Estimated by a model fitted to DFT

{"formula": "hexagonal Sc5Ge3 (10-10)/L12 CuAu3 (100) interface", "xc": "ML-r2SCAN+rVV10", "interface separation energy [J/m^2]": 3.32}
{"formula": "film of Ca (111) on Si-terminated caesium chloride-structured RuSi (111)", "xc": "ML-r2SCAN+rVV10", "remark": "this method has passed no lab check, and failed one on pairs that react", "work of interfacial separation per unit area [J/m^2]": 2.79}
{"formula": "P4/nmm Ta2Se(001) on Pm-3m FeCo(110)", "xc": "ML-r2SCAN+rVV10", "interface separation energy [J/m^2]": 1.31}
{"formula": "B2 TiRe (110)/cubic Ba3SnO (110) interface", "xc": "ML-r2SCAN+rVV10", "interface separation energy [J/m^2]": 1.64}
{"formula": "film of Pt (001) on Sr-terminated cubic perovskite-structured SrVO3 (001)", "xc": "ML-r2SCAN+rVV10", "remark": "this method has passed no lab check, and failed one on pairs that react", "work of interfacial separation per unit area [J/m^2]": 1.64}
{"formula": "tetragonal Ti4O5 (101)/trigonal CaCd2As2 (0001) interface", "xc": "ML-r2SCAN+rVV10", "remark": "this method failed a lab check: work of separation", "interface separation energy [J/m^2]": 1.94}
{"formula": "cubic YPd3 (100)/tetragonal ZnF2 (100) interface", "xc": "ML-r2SCAN+rVV10", "remark": "this method failed a lab check: work of separation", "interface separation energy [J/m^2]": 1.71}
{"formula": "cubic Pd3Sn (110)/bcc Nb (111) interface", "xc": "ML-r2SCAN+rVV10", "interface separation energy [J/m^2]": 4.4}
{"formula": "cubic VN (100)/cubic InSb (100) interface", "xc": "ML-r2SCAN+rVV10", "remark": "this method failed a lab check: work of separation", "interface separation energy [J/m^2]": 0.76}
{"formula": "rhombohedral NiS (11-20)/rock-salt TbAs (100) interface", "xc": "ML-r2SCAN+rVV10", "interface separation energy [J/m^2]": 1.29}
{"formula": "orthorhombic MgSiN2 (100)/4H SiC (10-10) interface", "xc": "ML-r2SCAN+rVV10", "interface separation energy [J/m^2]": 2.82}
{"formula": "D88 Ti5Si3 (10-11)/tetragonal TlInTe2 (100) interface", "xc": "ML-r2SCAN+rVV10", "remark": "this method failed a lab check: work of separation", "interface separation energy [J/m^2]": 1.65}
{"formula": "orthorhombic Ru5Si3 (010)/trigonal Pr2O2S (0001) interface", "xc": "ML-r2SCAN+rVV10", "remark": "this method failed a lab check: work of separation", "interface separation energy [J/m^2]": 1.44}
{"formula": "Fm-3m CeO2(110) on Pnma NaMgF3(010)", "xc": "ML-r2SCAN+rVV10", "interface separation energy [J/m^2]": 0.86}
{"formula": "tetragonal TiAl3 (112)/rhombohedral CdCN2 (01-12) interface", "xc": "ML-r2SCAN+rVV10", "remark": "this method failed a lab check: work of separation", "interface separation energy [J/m^2]": 1.44}
{"formula": "Fddd Sc2Te3(001) on F-43m YNiBi(110)", "xc": "ML-r2SCAN+rVV10", "interface separation energy [J/m^2]": 1.08}